# Estimates from a network trained on simulations for real and hypothetical materials

Task: estimate the ML-r²SCAN and r²SCAN+rVV10 result for Ca13TiSi3Te6S3 (C2/c, no. 15).
Answer: static permittivity 16.4

Task: estimate the ML-hybrid DFT (HSE06) result for a substitutional Ca impurity at the Rb site in RbOH·H2O (Cmc21, no. 36) (remark: further charges may be stable).
Answer: transition level above valence band (+1/0) 6.15 eV

Task: estimate the ML-hybrid DFT (HSE06) result for Li2HoTmHg12O16 (I4/mmm, no. 139) (remark: 4f levels left out).
Answer: predicted band gap 1.24 eV

Q: What does ML-r²SCAN+rVV10 with HSE06 band edges give for PbSe (110) on top of hexagonal MoS2 (0001)?
A: The valence offset (film less substrate) is 0.86 eV.